Machine-learning estimates, not calculations

{"compound": "α-Al2O3", "space_group": "#167", "system": "K on the Al site complexed with Sb on the Al site", "method": "ML-estimated HSE06 hybrid DFT", "pairing energy for K_Al^{2-} + Sb_Al^{0} → (K_Al–Sb_Al)^{2-} (energy cost of separating the pair) [eV]": 0.44}
{"compound": "beta-CSi", "system": "O on the C site complexed with K at an interstitial site", "method": "surrogate HSE06 hybrid DFT", "pairing energy for EF at midgap (energy cost of separating the pair) [eV]": -0.77}